These calculated values have been blurred a little, so none is exact

| formula | system | theory | binding energy for v_C(-1) + v_C(-1) → v_C–v_C(-2) [eV] |
|---|---|---|---|
| 4H-SiC | vacant C site beside a vacancy on the C site | approximate HSE06 | 2.05 |